Predictions of a model fitted to DFT for known or invented materials (not first-principles results)

We ran ML-r2SCAN+rVV10 on amorphous Sb41Te54Se5 (remark: a learned potential made the glass) and found that its formation energy is 0.0 eV/atom.

When amorphous W70Ni18Si12 is calculated with ML-DFT (r2SCAN) (remark: a learned potential made the glass; the modulus is about 15% above a fully relaxed glass's), the Young's modulus is 218 GPa.